Estimated by a model fitted to DFT

According to surrogate HSE06 hybrid DFT, a Be_{Ge}-Kᵢ pair in alpha-quartz GeO₂ in P3₁21 has a binding energy (positive if they attract) (Be_Ge(-2) + K_i(+1) → Be_Ge–K_i(-1)) of 2.31 eV.

At the ML-predicted HSE06 hybrid DFT level, a Ni_{B}-v_{N} pair in h-BN shows a binding energy (positive if they attract) (between neutral defects) of 5.57 eV.